Estimates, from a fitted model

For each compound: ML-estimated bulk modulus [GPa]; ML-estimated enthalpy of formation [eV/atom]; ML-estimated melting point [K]; ML-estimated average atomic volume [Å³ per atom]
BaTiGeO5 = 98, -2.88, 1601, 13.8
TiZrAlB0.7Ge0.3 = 126, -0.67, 1889, 16.1
Hf<sub>3</sub>O<sub>2</sub> (hafnium oxide) = 212, -2.26, 2624, 13.9
Mn<sub>6</sub>O (manganese oxide) = 122, -0.46, 1560, 12.5
SnTeSe<sub>2</sub> = 30.6, -0.30, 816, 28
SiI<sub>2</sub>N = 11.9, -0.42, 492, 33
LaF<sub>2</sub> (lanthanum fluoride) = 80, -3.91, 1637, 16.8
Li3BH6 = 19.7, -0.36, 599, 8.7